Estimates from a network trained on simulations for materials that may not exist (not calculations)

We ran ML-r2SCAN on Ag8In2Bi (space group #123) and found that its fraction of incident sunlight absorbed by an opaque specimen is 20.8 %. We ran ML-r2SCAN on Sc3Ag3Ga2 (space group #189) (remark: probably metallic, and in good metals electrons carry most of the heat) and found that its minimum lattice thermal conductivity is 0.780 W/(m·K).